## AuBr2 (space group Cmce)
ML-HSE06 results
estimated band-gap energy: 0.9 eV

## ZnTm2SbO6 (space group R3)
ML-r²SCAN+U results
remark: 4f levels left out
estimated band-gap energy: 1.5 eV

## trigonal ZrS2(0001)/anti-Ruddlesden-Popper Ca4P2O(101)
ML-r²SCAN+rVV10 results
remark: this method failed a lab check
W_sep: 0.8 J/m2

## Mg2Ir4SiSn3 (space group P-4m2)
ML-r2SCAN results
free-carrier plasma frequency: 3.9 eV

## In0.125Al0.8125Ga0.0625P/Al0.1875Ga0.8125As heterojunction, coherently strained to (001)-oriented GaAs
ML-HSE06 + SOC results
remark: this method failed a lab check
barrier height for holes going from In0.125Al0.8125Ga0.0625P to Al0.1875Ga0.8125As: -0.7 eV

## non-crystalline Si–La–O–N (32.1 at.% Si, 2.4 at.% La, 60.9 at.% O and 4.6 at.% N)
ML-r2SCAN results
remark: a learned potential made the glass
energy of formation (E_form): -2.8 eV/atom

## Y4MnFe3O12 (space group P21/c)
ML-r²SCANh results
static dielectric constant: 22

## Ti5MnSb2 (space group I4/mcm)
ML-r2SCAN results
bulk resistivity at room temperature: 101 μΩ·cm

## Sr2MoO4 (space group Cmce)
ML-r²SCAN+U results
effective mass of holes: 2.2 m_e

## non-crystalline Si–La–O–N (29.4 at.% Si, 7.8 at.% La, 47.1 at.% O and 15.7 at.% N)
ML-r2SCAN results
remark: a learned potential made the glass
total dielectric constant (electronic + ionic): 9

## non-crystalline Si32.2Sc1.3O66.4
ML-r2SCAN results
remark: a learned potential made the glass
estimated band gap (tail states included): 5.2 eV

## Sr3Pd2Cu3 (space group Cmcm)
ML-r2SCAN results
free-carrier plasma frequency: 3.0 eV

## LaMgO2F (space group Pnma)
ML-HSE06 results
E_form: -3.4 eV/atom

## MgTi5MoN7 (space group P1)
ML-r2SCAN results
free-carrier plasma frequency: 3.6 eV

## Sr2RhIrO6 (space group C2/m)
ML-r2SCAN results
G: 61 GPa

## Ba2Sc2(B2O5)(BO3)2 (space group C2/c), zirconium-on-scandium substitution, in the growth that favours it most
ML-r²SCAN with HSE06 band edges results
remark: further charges may be stable
E_form (E_F at midgap): -0.7 eV